Estimates from a network trained on simulations for known or invented materials (not first-principles results)

Task: estimate the ML-r2SCAN meta-GGA result for the (10-10) surface of Ag8Se (P-62m).
Answer: electron work function 4.49 eV

Q: What does ML-r2SCAN meta-GGA give for the (10-10) surface of YGaIn (P-62m)?
A: The electron work function is 3.64 eV.

Q: What does ML-r2SCAN meta-GGA give for Ti4Os3In(130) surface (Cmmm)?
A: The electron work function is 4.11 eV.

Task: estimate the ML-r2SCAN meta-GGA result for HfPd2Zn(001) surface (Pmmn).
Answer: electron work function 4.45 eV

Q: What does ML-r2SCAN+rVV10 give for TiMoN(001) surface (Pnma)?
A: The electron work function is 3.45 eV.

Q: What does ML-r2SCAN meta-GGA give for Cr3Sn2C2(0001) surface (R-3m)?
A: The electron work function is 4.93 eV.

Q: What does ML-DFT (PBEsol) give for Si2Au3In3(110) surface (Immm)?
A: The electron work function is 4.34 eV.

Task: estimate the ML-r2SCAN meta-GGA result for LiAu4Sn7(210) surface (P-43m).
Answer: electron work function 4.28 eV

Q: What does ML-r2SCAN+rVV10 give for Zr2CrNi9(102) surface (P4/mmm)?
A: The electron work function is 4.39 eV.

Task: estimate the ML-r2SCAN meta-GGA result for W3Ni7(001) surface (C2/m).
Answer: electron work function 4.86 eV

Task: estimate the ML-r2SCAN meta-GGA result for the (1-11) surface of VW4Al (P-1).
Answer: electron work function 4.80 eV

Task: estimate the ML-r2SCAN meta-GGA result for Fe3P(331) surface (Fm-3m).
Answer: electron work function 4.34 eV

Q: What does ML-r2SCAN meta-GGA give for MgZrCo4(110) surface (F-43m)?
A: The electron work function is 4.08 eV.

Q: What does ML-r2SCAN meta-GGA give for YGe4(101) surface (I4/m)?
A: The electron work function is 4.42 eV.

Q: What does ML-r2SCAN meta-GGA give for CaPd6Bi(0001) surface (P-6m2)?
A: The electron work function is 4.04 eV.

Q: What does ML-r2SCAN+rVV10 give for the (10-10) surface of TaWFe3Sn (P63mc)?
A: The electron work function is 4.65 eV.